Properties predicted by machine learning for possibly hypothetical materials:

At the ML-HSE06 level, F on O's site in Ga3AlO6 in P-1 (remark: further charges may be stable) shows a donor level (+1/0) above E_v of 4.65 eV.

According to ML-r2SCAN with HSE06 band edges, Mn on Mg's site in Mg2Ti3O8 in P63mc (remark: further charges may be stable) has a donor level (+1/0) above E_v of 3.12 eV.

According to ML-HSE06, the point defect Zr_{La} in La2GaN3 in C2/c, #15 (remark: further charges may be stable) has a donor level (+1/0) above E_v of 2.52 eV.

At the ML-DD-RSH-CAM level, the point defect In_{Mg} in MgZnSe2 in R3m, #160 (remark: further charges may be stable) shows a donor level (+1/0) above E_v of 3.38 eV.

According to ML-HSE06, the point defect Si_{Ga} in SrGa2O4 in P21/c, #14 (remark: further charges may be stable) has a donor level (+1/0) above E_v of 4.86 eV.

At the ML-r2SCAN with HSE06 band edges level, the point defect Sn_{In} in InAlSb2 in I-42d, #122 (remark: further charges may be stable) shows a donor level (+1/0) above E_v of 1.21 eV.

According to ML-HSE06, S on Zn's site in MgZn2S3 in Imm2 (remark: further charges may be stable) has a donor level (+1/0) above E_v of 0.80 eV.

According to ML-r2SCAN with HSE06 band edges, the point defect V_{Te} in BaInTe2O7 in Ama2, #40 (remark: further charges may be stable) has a donor level (+1/0) above E_v of 1.20 eV.

According to ML-HSE06, the point defect Se_{Sb} in Y3Cu3Sb4 in I-43d, #220 (remark: further charges may be stable) has a donor level (+1/0) above E_v of 0.63 eV.

According to ML-HSE06, F vacancy in Y(SeO3)F in P21/m (remark: further charges may be stable) has a donor level (+1/0) above E_v of 4.09 eV.

At the ML-HSE06 level, the point defect Pd_{Hf} in MgHf2O5 in Cmcm, #63 (remark: further charges may be stable) shows a donor level (+1/0) above E_v of 0.93 eV.

According to ML-HSE06, the point defect Nd_{Cd} in Ag2CdZn3Ga2S8 in P1, #1 (remark: further charges may be stable; 4f levels left out) has a donor level (+1/0) above E_v of 2.64 eV.

At the ML-r2SCAN with HSE06 band edges level, the point defect La_{Li} in (H3O)LiSO4 in Pna21, #33 (remark: further charges may be stable) shows a donor level (+1/0) above E_v of 5.41 eV.

According to ML-r2SCAN with HSE06 band edges, the point defect Th_{Cu} in Cu2CdGeS4 in Pmn21, #31 (remark: further charges may be stable) has a donor level (+1/0) above E_v of 1.48 eV.

According to ML-HSE06, In on Zn's site in AgZnInSe3 in Cm (remark: further charges may be stable) has a donor level (+1/0) above E_v of 0.93 eV.

According to ML-HSE06, the point defect Co_{Zr} in CaZrO3 in Pnma, #62 (remark: further charges may be stable) has a donor level (+1/0) above E_v of 0.91 eV.